Estimated by a model fitted to DFT

| Formula | Method | Remark | Ideal work of separation [J m⁻²] |
|---|---|---|---|
| cubic Al(100)/orthorhombic RuAs2(101) junction | surrogate r2SCAN+rVV10 | this method failed a lab check: work of separation | 2.3 |
| hexagonal Zr(10-11)/monoclinic Pt6Si5(001) junction | surrogate r2SCAN+rVV10 | - | 4.3 |
| Cmcm YGe(001) on R-3m PtCoO2(0001) | surrogate r2SCAN+rVV10 | - | 4.7 |
| cubic HoMg(100)/hexagonal LaCu2(10-11) junction | surrogate r2SCAN+rVV10 | - | 2.2 |